Estimates for ideal, clean interfaces

{"compound": "tetragonal HfO2 (100)/orthorhombic P (010) stack", "method": "ML-predicted r2SCAN+rVV10", "work per unit area to separate the interface into two free surfaces [J/m²]": 0.4}
{"compound": "fcc Th (111)/hexagonal NbN (10-10) stack", "method": "ML-predicted r2SCAN+rVV10", "work per unit area to separate the interface into two free surfaces [J/m²]": 3.4}
{"compound": "cubic SrPd2 (111)/hexagonal NbSe2 (0001) stack", "method": "ML-predicted r2SCAN+rVV10", "work per unit area to separate the interface into two free surfaces [J/m²]": 1.7}
{"compound": "orthorhombic Cu3Sn (001)/tetragonal TiAl (110) stack", "method": "ML-predicted r2SCAN+rVV10", "work per unit area to separate the interface into two free surfaces [J/m²]": 2.6}
{"compound": "P-4m2 AlInAs2(001) [zincblende (100)] on F-43m CdS(100)", "method": "ML-predicted r2SCAN+rVV10", "work per unit area to separate the interface into two free surfaces [J/m²]": 1.8}
{"compound": "cubic BAs (111)B/hexagonal WSe2 (0001) stack", "method": "ML-predicted r2SCAN+rVV10", "work per unit area to separate the interface into two free surfaces [J/m²]": 0.4}
{"compound": "hexagonal Ti (0001)/monoclinic LuNbO4 (110) stack", "method": "ML-predicted r2SCAN+rVV10", "remark": "this method failed a lab check: work of separation", "work per unit area to separate the interface into two free surfaces [J/m²]": 2.2}
{"compound": "Fm-3m Na2Se(111) on F-43m InAs(111)A", "method": "ML-predicted r2SCAN+rVV10", "work per unit area to separate the interface into two free surfaces [J/m²]": 0.5}
{"compound": "Pnnm CuSe2(101) on Cmce P(010)", "method": "ML-predicted r2SCAN+rVV10", "remark": "this method failed a lab check: work of separation", "work per unit area to separate the interface into two free surfaces [J/m²]": 0.3}
{"compound": "orthorhombic Ir3Si4 (100)/orthorhombic PbO (100) stack", "method": "ML-predicted r2SCAN+rVV10", "remark": "this method failed a lab check: work of separation", "work per unit area to separate the interface into two free surfaces [J/m²]": 0.6}
{"compound": "cubic Cs2SnCl6 (100)/triclinic HfZrO4 (001) [baddeleyite (001)] stack", "method": "ML-predicted r2SCAN+rVV10", "work per unit area to separate the interface into two free surfaces [J/m²]": 0.3}
{"compound": "trigonal Ti3O (0001)/rock-salt TbTe (100) stack", "method": "ML-predicted r2SCAN+rVV10", "work per unit area to separate the interface into two free surfaces [J/m²]": 2.2}
{"compound": "cubic Ca (100)/cubic AgCl (100) stack", "method": "ML-predicted r2SCAN+rVV10", "remark": "this method failed a lab check: work of separation", "work per unit area to separate the interface into two free surfaces [J/m²]": 1.8}
{"compound": "cubic HfN (100)/orthorhombic Zr3AlN (010) stack", "method": "ML-predicted r2SCAN+rVV10", "work per unit area to separate the interface into two free surfaces [J/m²]": 2.7}
{"compound": "tetragonal Ba4As2O (001)/rhombohedral Ga2O3 (01-12) stack", "method": "ML-predicted r2SCAN+rVV10", "work per unit area to separate the interface into two free surfaces [J/m²]": 1.2}
{"compound": "Fm-3m Ac(111) on Fm-3m Pt(100)", "method": "ML-predicted r2SCAN+rVV10", "work per unit area to separate the interface into two free surfaces [J/m²]": 4.5}
{"compound": "C40 TaGe2 (10-10)/CrB-type NiB (010) stack", "method": "ML-predicted r2SCAN+rVV10", "work per unit area to separate the interface into two free surfaces [J/m²]": 2.6}
{"compound": "Mn5Si3-type Y5Si3 (0001)/tetragonal TlInTe2 (100) stack", "method": "ML-predicted r2SCAN+rVV10", "remark": "this method failed a lab check: work of separation", "work per unit area to separate the interface into two free surfaces [J/m²]": 1.8}
{"compound": "Fd-3m NdPt2(100) on P63/mmc MoS2(0001)", "method": "ML-predicted r2SCAN+rVV10", "remark": "this method failed a lab check: work of separation", "work per unit area to separate the interface into two free surfaces [J/m²]": 1.2}
{"compound": "cubic YH2 (110)/cubic GaN (110) stack", "method": "ML-predicted r2SCAN+rVV10", "remark": "this method failed a lab check: work of separation", "work per unit area to separate the interface into two free surfaces [J/m²]": 1.8}
{"compound": "body-centered tetragonal In (001)/tetragonal Dy2O2Te (101) stack", "method": "ML-predicted r2SCAN+rVV10", "remark": "this method failed a lab check: work of separation", "work per unit area to separate the interface into two free surfaces [J/m²]": 0.8}
{"compound": "P63/mmc Sr(10-11) on P4mm BaTiO3(100)", "method": "ML-predicted r2SCAN+rVV10", "remark": "this method failed a lab check: work of separation", "work per unit area to separate the interface into two free surfaces [J/m²]": 2.5}
{"compound": "Fm-3m Rh(110) on Fd-3m LiGa(111)", "method": "ML-predicted r2SCAN+rVV10", "work per unit area to separate the interface into two free surfaces [J/m²]": 3.5}
{"compound": "orthorhombic YSi (001)/tetragonal MgSiAs2 (110) stack", "method": "ML-predicted r2SCAN+rVV10", "remark": "this method failed a lab check: work of separation", "work per unit area to separate the interface into two free surfaces [J/m²]": 1.5}
{"compound": "antifluorite Ir2P (110)/MoSi2-type TaNi2 (001) stack", "method": "ML-predicted r2SCAN+rVV10", "work per unit area to separate the interface into two free surfaces [J/m²]": 4.3}
{"compound": "Fm-3m YB12(100) on P63/mmc Nb2AlC(0001)", "method": "ML-predicted r2SCAN+rVV10", "work per unit area to separate the interface into two free surfaces [J/m²]": 5}
{"compound": "tetragonal MgH2 (110)/proustite Ag3AsS3 (11-20) stack", "method": "ML-predicted r2SCAN+rVV10", "work per unit area to separate the interface into two free surfaces [J/m²]": 1}
{"compound": "cubic LaRh2 (100)/tetragonal K2MgH4 (001) stack", "method": "ML-predicted r2SCAN+rVV10", "remark": "this method failed a lab check: work of separation", "work per unit area to separate the interface into two free surfaces [J/m²]": 0.9}
{"compound": "cubic YIr2 (100)/cubic LiBr (100) stack", "method": "ML-predicted r2SCAN+rVV10", "remark": "this method failed a lab check: work of separation", "work per unit area to separate the interface into two free surfaces [J/m²]": 0.7}
{"compound": "fcc Au (110)/rhombohedral SrCN2 (01-12) stack", "method": "ML-predicted r2SCAN+rVV10", "remark": "this method failed a lab check: work of separation", "work per unit area to separate the interface into two free surfaces [J/m²]": 0.9}
{"compound": "B20 PdGa (110)/tetragonal PbTiO3 (210) stack", "method": "ML-predicted r2SCAN+rVV10", "remark": "this method failed a lab check: work of separation", "work per unit area to separate the interface into two free surfaces [J/m²]": 1.2}
{"compound": "monoclinic Al2O3 (100)/orthorhombic LaAsTe (001) stack", "method": "ML-predicted r2SCAN+rVV10", "work per unit area to separate the interface into two free surfaces [J/m²]": 0.4}